Neural-network predictions for possibly hypothetical materials (not calculations):

Compound	Symmetry	System	Functional	Remark	Result
4H-SiC(000-1) with a ZrIr3 overlayer	-	-	ML-r2SCAN with HSE06 band edges	this method failed a lab check	n-type Schottky barrier height 1.26 eV
β-Al0.5In0.5GaO3/β-Al1.5In0.25Ga0.25O3, strained to β-Al0.5Ga1.5O3 (001)	-	-	an ML model of a dielectric-dependent hybrid + spin-orbit coupling	this method failed a lab check	barrier height for electrons going from β-Al0.5In0.5GaO3 to β-Al1.5In0.25Ga0.25O3 0.97 eV
PtTe contact to 1L-BiOBr	-	-	ML-r2SCAN+rVV10	-	work per unit area to rigidly separate the interface 0.24 J m-2
Fr2Si4O9	P63/m	-	ML-r²SCAN	-	hole mass 2.72 m₀
Ca3Ta/hafnium oxide	-	-	ML-r²SCAN	a learned potential made the glass	unrelaxed Wad 2.95 J m-2
B2 O6 Sr3(01-12)	R-3c	from the bulk band edges	ML-HSE06	-	ionization energy 6.04 eV
Pnma molybdenum digermanide (001)/R-3 ZnPdF6(01-12) junction	-	-	ML-r2SCAN+rVV10	this method failed a lab check	work of separation per unit area 3.11 J m-2
Be2 Ca2 N2 O5 Si2	Cmc21	-	ML-r²SCAN	-	high-frequency dielectric constant ε∞ 3.34
film of ruthenium aluminide (110) on gallium oxide (01−12) (corundum structure)	-	-	ML-r2SCAN+rVV10 with HSE06 band edges	-	n-type Schottky barrier height 1.10 eV
TbNi2P2	I4/mmm	-	ML-r²SCAN	-	B0 159 GPa
B3AsP2	P3m1	interstitial H	an ML model of the study of a defect (r2SCAN, against HSE06's band edges)	further charges may be stable	E_form (mid-gap Fermi level, growth conditions favoring the defect) 3.15 eV
Ba10 Co2 O15 Pd3	P2	-	ML-HSE06	-	estimated bandgap energy 2.33 eV
filled skutterudite ThOs4P12	-	-	ML-r²SCAN	-	ion-clamped dielectric constant (r²SCAN) 18.5
Al3 Bi5 Sn3 Y2(11-26)	R3m	-	ML-r2SCAN+rVV10	-	workfunction 4.24 eV
BaSnO3	Pm-3m	Cr on Sn's site	ML-HSE06	further charges may be stable	ε(+/0) − Ev 0.85 eV
amorphous Al53W47 oxide	-	-	ML-r2SCAN+rVV10	a learned potential made the glass	Young's modulus of elasticity 62 GPa